A fitted model's guesses for materials that may not exist (not simulated directly)

[ML-hybrid DFT (HSE06)] amorphous As32Ge68 (remark: a learned potential made the glass): estimated electronic band gap ignoring tail states = 1.54 eV